The ML-estimated refractive index of Be0.8Mg0.2S is generally given as 2.20.
OK so KBaEuH$_{2}$O$_{2}$ has an ML-estimated index of refraction of 1.93.